# Approximate values from a learned model for possibly hypothetical materials (not simulated directly)

| Compound | Space group | Theory | Formation energy per atom [eV atom⁻¹] |
|---|---|---|---|
| AgTeO4 | Pca2_1 | ML-r2SCAN meta-GGA | -0.7 |